* Ni2In3/Ga2AsSb(001) interface: ML-DFT (r2SCAN) interface energy 0.8 J/m²
* Pd3B/germanium(111) interface: ML-DFT (r2SCAN) interface energy 0.0 J/m²
* Hf5Si3 on α-Ga2O3(0001): ML-DFT (r2SCAN) interface energy -3.5 J/m²
* tantalum trialuminide/In2AsP(110) interface: ML-DFT (r2SCAN) interface energy 1.2 J/m²
* ditantalum silicide/gallium nitride (0001) interface: ML-DFT (r2SCAN) interface energy 1.5 J/m²
* PtTe on CdZnTe2(001): ML-DFT (r2SCAN) interface energy 0.6 J/m²
* molybdenum monoboride/Ga2AsSb(001) interface: ML-DFT (r2SCAN) interface energy 1.7 J/m²
* LaPd5/gallium phosphide (001) interface: ML-DFT (r2SCAN) interface energy -0.1 J/m²
* platinum digermanide/InGaP2(001) interface: ML-DFT (r2SCAN) interface energy 0.7 J/m²
* Au3Cu/CdZnTe2(110) interface: ML-DFT (r2SCAN) interface energy 0.6 J/m²
* molybdenum mononitride/cadmium selenide (10-10) interface: ML-DFT (r2SCAN) interface energy -2.2 J/m²
* ScNi2Ga on β-Ga2O3(100): ML-DFT (r2SCAN) interface energy -2.0 J/m²
* LuB2 on ZnS(001): ML-DFT (r2SCAN) interface energy 0.0 J/m²
* erbium/AlGaN2(000-1) interface: ML-DFT (r2SCAN) interface energy -2.2 J/m²
* pentavanadium trisilicide/6H-SiC(000-1) interface: ML-DFT (r2SCAN) interface energy 2.7 J/m²
* RuGa/zinc oxide (10-10) interface: ML-DFT (r2SCAN) interface energy 1.3 J/m²